These calculated values have been blurred a little, so none is exact

## monoclinic HfO2, Nb on Hf's site next to Sn on Hf's site
approximate HSE06 results
position of the 0/-2 level above the VBM: 4.08 eV

## ZrSiO4, diffusing Cu interstitials carrying total charge +1, zircon-type
approximate r2SCAN results
activation energy for migration (along [0 0 1]): 0.12 eV

## wurtzite GaN, beryllium at a gallium site paired with a vacant nitrogen site
approximate HSE06 results
binding energy (positive if they attract) (Be_Ga(-1) + v_N(+3) → Be_Ga–v_N(+2)): 2.2 eV

## diamond, F interstitial carrying total charge -1
approximate r2SCAN results
remark: r2SCAN's barrier changed by -0.70 eV from the smaller supercell to the larger, so it may not be converged in the cell's size; At the highest saddle the closed shell isn't the lowest electronic state
hopping barrier for long-range diffusion (in all three dimensions): 1.16 eV

## zinc-blende CdTe, Ag_Cd substitution paired with an As_Te substitution
approximate HSE06 results
remark: the host may rearrange around As_Te(+1)
reaction energy gain for Ag_Cd(0) + As_Te(+1) + h⁺ → Ag_Cd–As_Te(+2): 0.72 eV

## α-quartz SiO2 in P3221, C substituting for O paired with a S atom occupying an O site
approximate HSE06 results
remark: C_O–S_O(-1) has rearranged away from the named sites
binding energy (positive if they attract) (C_O(-1) + S_O(0) → C_O–S_O(-1)): 0.5 eV

## β-Ga2O3, complex of Sn on the Ga site and a vacant Ga site
approximate HSE06 results
remark: Sn_Ga–v_Ga(+2) can rearrange into a lower defect; the host may rearrange around Sn_Ga–v_Ga(+2); Sn_Ga–v_Ga can rearrange into a lower defect; v_Ga(+1) can rearrange into a lower defect; the host may rearrange around v_Ga(+1); v_Ga can rearrange into a lower defect
energy lowering upon pairing, Sn_Ga(+1) + v_Ga(+1) → Sn_Ga–v_Ga(+2): 0.21 eV

## bixbyite In2O3, vacant indium site beside gallium at an indium site
approximate HSE06 results
remark: Ga_In–v_In(+2) can rearrange into a lower defect; the host may rearrange around Ga_In–v_In(+2); the host may rearrange around Ga_In–v_In(+1)
thermodynamic +2/+1 level above the valence band: 0.62 eV

## SiGe, ordered as zinc blende (the real alloy is random), C substituting for Si directly beside a single Sn atom replacing Ge
approximate HSE06 results
remark: C_Si–Sn_Ge(0) can rearrange into a lower defect; C_Si(0) can rearrange into a lower defect; Sn_Ge(0) can rearrange into a lower defect
binding energy (positive if they attract) (C_Si(0) + Sn_Ge(0) → C_Si–Sn_Ge(0)): 0.57 eV

## sapphire (Al2O3), complex of the Al monovacancy and Cl occupying one O site at nearest-neighbour separation
approximate HSE06 results
remark: Cl_O–v_Al can rearrange into a lower defect; v_Al can rearrange into a lower defect
energy lowering upon pairing, Cl_O(+1) + v_Al(-2) → Cl_O–v_Al(-1): 2.83 eV